Estimated by a model fitted to DFT

orthorhombic LaFeO3(100) on top of rhombohedral RbLaO2(10-14) / ML-predicted r2SCAN+rVV10 / ideal work of separation (W_sep): 0.79 J m-2